1. As2Ba3N6Sr (#164): ML-r2SCAN shifted to the HSE06 gap optical birefringence at 589 nm 0.17